Surrogate-model predictions

Calculations on the Ti-H pair (Ti(Hf)–H(i)) in monoclinic hafnia with ML-DFT-HSE06 (remark: shallow levels aren't counted) yield a (0/2−) CTL above the VBM of 4.39 eV.